Machine-learning estimates, not calculations

{"formula": "film of CrSb (101̄0) on Pt (110)", "xc": "estimated r²SCAN+rVV10", "ideal work of separation [J/m^2]": 3.63}
{"formula": "film of Ta₄AlC₃ (0001) on PrMg₂ (111)", "xc": "estimated r²SCAN+rVV10", "ideal work of separation [J/m^2]": 2.94}
{"formula": "Im-3m Fe(110) on R-3m Ba3As2O8(01-12)", "xc": "estimated r²SCAN+rVV10", "remark": "this method failed a lab check: work of separation", "ideal work of separation [J/m^2]": 0.77}
{"formula": "Pm-3m LaMg(100) on P6422 TaSi2(10-10)", "xc": "estimated r²SCAN+rVV10", "ideal work of separation [J/m^2]": 3.28}
{"formula": "film of VIr₃ (111) on NbAu₂ (101̄0)", "xc": "estimated r²SCAN+rVV10", "ideal work of separation [J/m^2]": 5.31}
{"formula": "film of InP (110) on Sr₃Sn₂O₇ (100)", "xc": "estimated r²SCAN+rVV10", "ideal work of separation [J/m^2]": 0.58}
{"formula": "film of Y (0001) on TiSi₂ (010) (C49 structure)", "xc": "estimated r²SCAN+rVV10", "remark": "this method has passed no lab check, and failed one on pairs that react", "ideal work of separation [J/m^2]": 3.03}
{"formula": "R-3m Sb2Te3(0001) on Fm-3m SrSe(100)", "xc": "estimated r²SCAN+rVV10", "ideal work of separation [J/m^2]": 0.32}
{"formula": "film of Ti₃AlC₂ (0001) on BaTe₃ (100)", "xc": "estimated r²SCAN+rVV10", "remark": "this method failed a lab check: work of separation", "ideal work of separation [J/m^2]": 3.26}
{"formula": "I4/mmm Ca2ZnN2(001) on I4/mmm Sr2TiO4(001)", "xc": "estimated r²SCAN+rVV10", "ideal work of separation [J/m^2]": 0.66}
{"formula": "film of Ti₄O₅ (101) on hexagonal La (0001)", "xc": "estimated r²SCAN+rVV10", "ideal work of separation [J/m^2]": 2.51}
{"formula": "film of Er (101̄1) on PdAs₂ (100)", "xc": "estimated r²SCAN+rVV10", "ideal work of separation [J/m^2]": 3.4}